Machine-learning estimates, not calculations

[ML-predicted HSE06] monoclinic HfO2, pair made of a Sr-on-Hf substitution and a B-on-Hf substitution: binding energy (positive if they attract) (between neutral defects) = 2 eV